ML estimates for real and hypothetical materials (not calculations).

[ML-DFT-r2SCAN] Ti3V3InGaNi [Immm, orthorhombic]: modulus of rigidity (G) = 61 GPa
[ML-r2SCAN+rVV10] K2Rb4Bi6Pb3 [P21]: estimated band gap = 0.6 eV